Learned estimates of DFT results for real and hypothetical materials

BaSrCa₂Sb₂O [I4mm, #107] was studied in ML-r²SCAN+rVV10 shifted to the HSE06 gap, where its onset of direct absorption at 1 per μm equals 1.2 eV.
Sc₁₀Sn₄O₃ (scandium tin oxide) [I4/mmm, #139] was studied in ML-DFT (r2SCAN), where its interband ε2 (3 eV) equals 11.
Ni₅O₅·H₂O [P1̄, #2] was studied in ML-r²SCAN+U, where its universal anisotropy index equals 0.3.
Within ML-DFT (r2SCAN), Mn₃Nb₅VCo₃B₂ [Cmcm, #63] is found to have a transverse sound speed of 3.7 km/s.